formula	symmetry	system	functional	remark	result
Sc2CaSi2O8	P-1	Sc-site Co (Co_Sc)	ML-HSE06	further charges may be stable	E(0/1-) - E_VBM 2.1 eV
InSbPt2S2O12	P2_1/m	-	ML-HSE06	-	clamped-ion dielectric permittivity ε(∞) 3.5